Surrogate-model predictions

compound, space group, system, theory, remark, result
cubic Sc2O3, Ia-3, Cu substituting for Sc paired with a single C atom replacing O at nearest-neighbour distance, estimated HSE06, shallow levels aren't counted, -2/-3 level relative to the VBM 4.28 eV
4H-SiC, -, B on the Si site paired with substitutional Mg on the Si sublattice, ML-estimated HSE06, shallow levels aren't counted, ε(+1/0) above the valence band maximum 0.13 eV